Values estimated by a neural network for materials that may not exist (not simulated directly):

Ca10LuNpO22 [R-3] by ML-r2SCANh => maximum magnetic moment on an individual atom 0.97 Bohr magnetons
C15H14N2OS [P-1] by ML-r2SCAN+rVV10 => density of states effective mass for electrons 5.8 m_0
NiRh2Se4 [Fd-3m] by ML-DFT-r2SCAN => F_vib(1000 K) -378 meV per atom
Li3Tb5Te8 [R-3m] by ML-r2SCAN+rVV10 => optical absorption per unit volume of a small spherical particle in water between 400 and 700 nm 4.45 μm²/μm³
Na3BO3 [P21/c], evaluated at temperature T = 300 K by ML-DFT-r2SCAN => c-axis lattice thermal conductivity 1.81 W m-1 K-1
SrGeAs2 [I-42d] by ML-DFT-r2SCAN => second-order elastic constant C13 34 GPa
GeNbO [P21] by ML-DFT-r2SCAN => density of states at the Fermi level 0.238 per eV per atom
Fe4Pt5B [P1] by ML-DFT-r2SCAN => interband ε_2 at 0.75 eV 48.5
Zr3NiPd3As4 [Pm] by ML-DFT-r2SCAN => reflectivity at 650 nm 50.5 %
Al4GeSb2Se [I-42m] by ML-r2SCAN+rVV10 and r2SCAN => second-order elastic constant C66 42.7 GPa
NdNbO4 [Fd-3m] by ML-DFT-HSE06 (remark: 4f levels left out) => predicted lowest direct bandgap 5.03 eV
Ca2BiAs2Au4 [F-43m] by ML-DFT-r2SCAN => elastic anisotropy index Aᵁ 1.32